Surrogate-model predictions

monoclinic hafnium dioxide in P21/c, no. 14, C incorporated on the Hf sublattice next to Si incorporated on the Hf sublattice
functional: ML-HSE06
binding energy (positive if they attract) (C_Hf(-2) + Si_Hf(-1) → C_Hf–Si_Hf(-3)): 0.95 eV

cubic diamond (carbon), Mo on a lattice site next to Si on a lattice site
functional: estimated HSE06
remark: shallow levels aren't counted
transition level above valence band (0/-1): 4.72 eV

gallium(III) nitride, Cl incorporated on the N sublattice next to a Li interstitial
functional: ML-predicted HSE06
binding energy (positive if they attract) (between neutral defects): 0.22 eV

germanium, Sn on a lattice site next to a Be interstitial
functional: surrogate HSE06
binding energy (positive if they attract) (Fermi level at the conduction band's bottom): 0.16 eV

alpha-quartz SiO2 in P3221, vacancy of O next to interstitial C
functional: surrogate HSE06
binding energy (positive if they attract) (Fermi level at the valence band's top): -2.29 eV

HZO in Pc, no. 7, Se incorporated on the O sublattice next to Y incorporated on the Zr sublattice, alloy in an ordered configuration
functional: estimated HSE06
remark: shallow levels aren't counted
transition level above valence band (-1/-3): 5.51 eV

argutite (germanium oxide), Cl interstitial next to a Fe interstitial
functional: ML-HSE06
binding energy (positive if they attract) (Cl_i(-1) + Fe_i(+1) → Cl_i–Fe_i(0)): 1.18 eV

YF3 in Pnma, Hf migration by the interstitial mechanism, orthorhombic, charge +2
functional: surrogate r²SCAN
migration barrier: 1.76 eV

gallium(III) arsenide, Nb incorporated on the Ga sublattice next to a Cl interstitial
functional: surrogate HSE06
remark: shallow levels aren't counted
transition level above valence band (0/-1): 0.94 eV

gallium(III) phosphide, Ge_i diffusion, q=0
functional: ML-HSE06
migration barrier: 0.83 eV

CuAu-type InGaAs2, Be incorporated on the Ga sublattice next to K incorporated on the In sublattice, alloy in an ordered configuration
functional: estimated HSE06
binding energy (positive if they attract) (Fermi level at the conduction band's bottom): -0.29 eV

cubic indium sesquioxide, Si incorporated on the In sublattice next to a Cl interstitial
functional: estimated HSE06
binding energy (positive if they attract) (Si_In(+1) + Cl_i(+1) → Si_In–Cl_i(+2)): 0.3 eV

beta-silicon carbide, As incorporated on the C sublattice next to B incorporated on the C sublattice
functional: ML-estimated HSE06
binding energy (positive if they attract) (between neutral defects): 2.12 eV

zinc(II) oxide, Cl incorporated on the O sublattice next to Fe incorporated on the Zn sublattice
functional: surrogate HSE06
binding energy (positive if they attract) (Cl_O(+1) + Fe_Zn(0) → Cl_O–Fe_Zn(+1)): 0.09 eV

anatase titania in I41/amd, no. 141, La incorporated on the Ti sublattice next to Mg incorporated on the Ti sublattice
functional: ML-HSE06
binding energy (positive if they attract) (between neutral defects): 0.66 eV

garnet Y3Al5O12 in Ia-3d, no. 230, Ge_i diffusion, q=+4
functional: surrogate r²SCAN
migration barrier: 1.4 eV